Surrogate-model predictions

crystal  symmetry  case  functional  result
Cu2O  Pn-3m  Na on Cu's site next to Si on O's site  ML-hybrid DFT (HSE06)  pairing energy for Na_Cu⁰ + Si_O⁰ -> (Na_Cu-Si_O)⁰ (isolated defects minus complex) -0.36 eV
diamond (carbon)  -  Mn–Ge complex (Mnᵢ–Ge_C)  surrogate hybrid DFT (HSE06)  pairing energy for Fermi level in the middle of the gap (isolated defects minus complex) 0.44 eV
ferroelectric orthorhombic hafnium(IV) oxide  -  vacancy–Li complex (VO–LiHf)  ML-estimated hybrid DFT (HSE06)  pairing energy for neutral defects (isolated defects minus complex) 6.63 eV
rock-salt magnesium monoxide  -  complex of an interstitial vanadium atom and an Al-on-Mg substitution  ML-estimated hybrid DFT (HSE06)  pairing energy for neutral defects (isolated defects minus complex) 0.75 eV
indium gallium zinc oxide  No. 10  F–Na complex (Fᵢ–Na_In), ordered alloy  ML-hybrid DFT (HSE06)  pairing energy for Na_In⁰ + Fᵢ⁰ -> (Na_In-Fᵢ)⁰ (isolated defects minus complex) 1.69 eV
4H-carborundum  -  O–Au complex (Oᵢ–Au_C)  ML-estimated hybrid DFT (HSE06)  pairing energy for Au_C⁺ + Oᵢ⁺ -> (Au_C-Oᵢ)²⁺ (isolated defects minus complex) 1.12 eV
diamond-cubic Ge  Fd-3m  Al on Ge's site next to interstitial vanadium (V, which isn't a vacancy)  ML-predicted hybrid DFT (HSE06)  pairing energy for Al_Ge⁻ + vanadiumᵢ⁺ -> (Al_Ge-vanadiumᵢ)⁰ (isolated defects minus complex) 0.6 eV
sapphire (aluminum(III) oxide)  -  Cu–Sn complex (Cuᵢ–Sn_Al)  ML-predicted hybrid DFT (HSE06)  pairing energy for Sn_Al⁻ + Cuᵢ⁻ -> (Sn_Al-Cuᵢ)²⁻ (isolated defects minus complex) 0.82 eV
hafnium zirconate  No. 7  F–As complex (FO–AsZr), ordered alloy  ML-hybrid DFT (HSE06)  pairing energy for As_Zr⁻ + F_O⁺ -> (As_Zr-F_O)⁰ (isolated defects minus complex) 0.5 eV
hexagonal lanthanum sesquioxide  No. 164  Sr–B complex (SrLa–BLa)  ML-hybrid DFT (HSE06)  pairing energy for neutral defects (isolated defects minus complex) 0.7 eV
h-boron nitride  -  Hf–C complex (HfB–CB)  surrogate hybrid DFT (HSE06)  pairing energy for neutral defects (isolated defects minus complex) 1.26 eV
2H-tungsten(IV) selenide  No. 194  Ta–Sc complex (TaW–ScW)  surrogate hybrid DFT (HSE06)  pairing energy for Sc_W⁺ + Ta_W⁻ -> (Sc_W-Ta_W)⁰ (isolated defects minus complex) 0.6 eV